# Values estimated by a neural network

| Formula | Space group | Case | Functional | Remark | Transition level ε(0/-1) measured from the VBM [eV] |
|---|---|---|---|---|---|
| ordered Zn0.25Cd0.75S | P-43m | Li atom occupying a Zn lattice site (LiZn) | ML-DFT-HSE06 | further charges may be stable | 0.17 |